Estimates from a network trained on simulations for possibly hypothetical materials (not simulated directly)

ML-DFT (r2SCAN) run on Ti2InB2 in P-6m2, (10-10) surface finished: surface energy per unit area = 2.19 J m⁻²
ML-DFT (r2SCAN) run on Pd4ZrSc5 in P4/mmm finished: bulk modulus B = 105 GPa
ML-DFT (r2SCAN) run on Ti3YC4 in Cmmm finished: bulk modulus B = 218 GPa
ML-DFT (r2SCAN) run on Ir2NiCa2 in Immm finished: plasma energy = 4.79 eV
ML-DFT (r2SCAN) run on P2WO5Br6 in C2 finished: optical dielectric constant calculated with r2SCAN = 3.52
ML-HSE06 on a learned potential's paths run on Sn2V6Sr3Ba3O25 in Pnma, Sr vacancy migration, ion charge: 2, path: the easiest finished: diffusion barrier = 1.85 eV
ML-DFT (r2SCAN) run on GaPd2Y5 in I4/mcm finished: shear modulus G = 17.6 GPa
ML-hybrid DFT (HSE06) run on AlFeF5 in Cmcm, (111)-oriented surface, from the bulk band edges finished: valence band maximum below the vacuum level = 6.95 eV
ML-DFT (r2SCAN) run on amorphous Al2O3 with a crystalline Zn3WN4 overlayer (remark: a learned potential made the glass) finished: unrelaxed W_sep = 1.60 J m⁻²
ML-hybrid DFT (HSE06) run on Sc2Sr2Te5 in Pnma finished: ion-clamped dielectric constant = 7.81
ML-r2SCAN+rVV10 with HSE06 band edges run on Zn(0001) bonded to YF3(010) finished: n-SBH = 3.57 eV
ML-hybrid DFT (HSE06) run on Ta8CuAg3S16 in Cmcm finished: estimated energy band gap = 0.00 eV